Approximate values: calculated results with some random noise added.

For reference, the approximate r2SCAN+rVV10 with HSE06 band edges valence band step from MoSe2 to WSeTe for MoSe2 on WSeTe (remark: this method failed a lab check: barrier for holes) is 0.58 eV.
The entry for the SrS2(112) (I4/mcm)/NiCl2(0001) (R-3m) interface records the approximate r2SCAN+rVV10 with HSE06 band edges valence band step from NiCl2 to SrS2 as about 3.03 eV.
Q: What is the approximate r2SCAN+rVV10 with HSE06 band edges hole injection barrier for Cu6Sn5(001) (C2/c) on CdSe(110) (F-43m) (remark: this method failed a lab check: a barrier's change between two metals on one substrate)? A: 1.44 eV.
Q: What is the approximate PBE0 binding energy (C_Al³⁻ + Ge_Al⁻ -> (C_Al–Ge_Al)⁴⁻, energy cost of separating the pair) for a germanium substitutional on aluminum neighboring a carbon substitutional on aluminum in α-aluminum(III) oxide (R-3c) (remark: C_Al–Ge_Al(-4) can rearrange into a lower defect; C_Al–Ge_Al(-4) has rearranged away from the named sites; the host may rearrange around C_Al–Ge_Al(-4); C_Al–Ge_Al(-4) may not be converged; the host may rearrange around C_Al(-3))? A: 1.61 eV.
In approximate r2SCAN, the ΔE relative to the closest pair (lowest found, q = +3, d = 4.8 Å) associated with an oxygen-site vacancy neighboring a silicon substitutional on scandium in cubic scandium sesquioxide is 0.39 eV.
As for a nitrogen substitutional on oxygen neighboring a fluorine substitutional on oxygen in bixbyite diindium trioxide, the binding energy (F_O⁺ + N_O⁰ -> (F_O–N_O)⁺, energy cost of separating the pair) with approximate r2SCAN comes out at 0.41 eV.
If approximate r2SCAN is used for Ti on Zr's site next to a vacancy of Zr in monoclinic ZrO2 (P21/c) (remark: the host may rearrange around Ti_Zr–v_Zr(-2); Ti_Zr–v_Zr can rearrange into a lower defect; the host may rearrange around v_Zr(-2); v_Zr can rearrange into a lower defect), the resulting binding energy (Ti_Zr⁰ + V_Zr²⁻ -> (Ti_Zr–V_Zr)²⁻, energy cost of separating the pair) is about 0.24 eV.
